Machine-learning estimates, not calculations

According to estimated r2SCAN, migration of the Ca interstitial in SiC [F-43m, no. 216] (3C, q=+2) has a migration barrier of 2.21 eV.